Surrogate-model predictions for real and hypothetical materials.

With ML-DFT-r2SCAN, we obtain for BaSi(FeO3)2 [R-3] a clamped-ion dielectric permittivity ε(∞) of 4.23.
With ML-DFT-HSE06, we obtain for Ca2HfF8 [I-42m] a clamped-ion dielectric permittivity ε(∞) of 2.21.
With ML-r2SCAN and r2SCAN+rVV10, we obtain for Ge(NH2)2F2 [C2/m] a clamped-ion dielectric permittivity ε(∞) of 2.63.
Calculations on ordered Na0.5Cs0.5F2 [I4/mcm] with ML-DFT-r2SCAN yield a r2SCAN-calculated ε_inf of 2.40.
Calculations on Zn2BeSe3 [I-4m2] with ML-r2SCAN and r2SCAN+rVV10 yield a clamped-ion dielectric permittivity ε(∞) of 6.13.
With ML-DFT-r2SCAN, we obtain for CaLu2ZrSe6 [C2/c] a r2SCAN-calculated ε_inf of 6.96.
With ML-DFT-HSE06, we obtain for LiTbV4O12 [C2/c] a clamped-ion dielectric permittivity ε(∞) of 3.59.
Calculations on SrSi2O5 [Cmcm] with ML-DFT-HSE06 yield a clamped-ion dielectric permittivity ε(∞) of 2.92.
With ML-DFT-HSE06, we obtain for FeScIn2O6 [Cmce] a clamped-ion dielectric permittivity ε(∞) of 4.41.
With ML-r2SCAN+U+rVV10 and HSE06, we obtain for VF2 [P-3m1] a clamped-ion dielectric permittivity ε(∞) of 2.45.
With ML-DFT-HSE06, we obtain for Sr2LaWO6 [Pmc21] a clamped-ion dielectric permittivity ε(∞) of 4.27.
With ML-HSE06, on the structure from r2SCAN+U, we obtain for Ta2TiNi3Mo4O22 [P-1] a clamped-ion dielectric permittivity ε(∞) of 4.31.
With ML-DFT-HSE06, we obtain for Ba3(AsSe4)(AsO4) [P-1] a clamped-ion dielectric permittivity ε(∞) of 4.38.
With ML-DFT-HSE06, we obtain for Ni2ZrO4 [Fd-3m] a clamped-ion dielectric permittivity ε(∞) of 4.30.
With ML-DFT-HSE06, we obtain for KGdHgSe3 [Cmcm] a clamped-ion dielectric permittivity ε(∞) of 5.78.
Calculations on TlNbI2Br4 [P1] with ML-DFT-r2SCAN yield a r2SCAN-calculated ε_inf of 5.57.
Calculations on In2Ga4Se7 [P21] with ML-DFT-HSE06 yield a clamped-ion dielectric permittivity ε(∞) of 7.40.
With ML-HSE06, on the structure from r2SCAN+rVV10, we obtain for MnSb2S4 [C2/m] a clamped-ion dielectric permittivity ε(∞) of 8.5.
With ML-HSE06, on the structure from r2SCAN, we obtain for Mg4FeS5 [R-3m] a HSE06 electronic dielectric constant of 5.38.
Calculations on Sn2GeRuS4 [Cc] with ML-DFT-HSE06 yield a clamped-ion dielectric permittivity ε(∞) of 11.2.
Calculations on Al3SbO7 [P-1] with ML-DFT-r2SCAN yield a clamped-ion dielectric permittivity ε(∞) of 3.30.
With ML-DFT-HSE06, we obtain for BaLa2Fe2O7 [I4mm] a clamped-ion dielectric permittivity ε(∞) of 4.95.
With ML-DFT-r2SCAN, we obtain for CdAlAsSe [Pmm2] a r2SCAN-calculated ε_inf of 7.49.
Calculations on ordered Cd0.5Zn0.5O [P-4m2] with ML-DFT-HSE06 yield a clamped-ion dielectric permittivity ε(∞) of 4.60.
Calculations on NaTbP4O12 [P21/c] with ML-DFT-HSE06 yield a clamped-ion dielectric permittivity ε(∞) of 2.53.
Calculations on AcAl3C3 [P63/mmc] with ML-DFT-HSE06 yield a clamped-ion dielectric permittivity ε(∞) of 9.9.
Calculations on CdMn7In16O32 [P-43m] with ML-DFT-HSE06 yield a clamped-ion dielectric permittivity ε(∞) of 4.03.
With ML-DFT-r2SCAN, we obtain for Y4Pt3O12 [P-1] a clamped-ion dielectric permittivity ε(∞) of 5.69.
Calculations on ZnMn3O7 [R-3] with ML-DFT-HSE06 yield a clamped-ion dielectric permittivity ε(∞) of 5.65.
Calculations on Mg2Sn2N3P [C2] with ML-DFT-r2SCAN yield a r2SCAN-calculated ε_inf of 6.69.
With ML-DFT-r2SCAN, we obtain for MgRhIrS4 [P4/nmm] a r2SCAN-calculated ε_inf of 10.2.
With ML-r2SCAN+U and PBEsol+U, we obtain for CeTaO3 [P21/c] a clamped-ion dielectric permittivity ε(∞) of 7.94.